Neural-network predictions for real and hypothetical materials

ML-r2SCAN+rVV10 with HSE06 band edges run on ruthenium aluminide (110) on a zinc blende-type silicon carbide (110) substrate finished: electron barrier = 0.7 eV
ML-r2SCAN+rVV10 with HSE06 band edges run on rhodium(111) on a zirconium silicate (100) substrate finished: electron barrier = 2.5 eV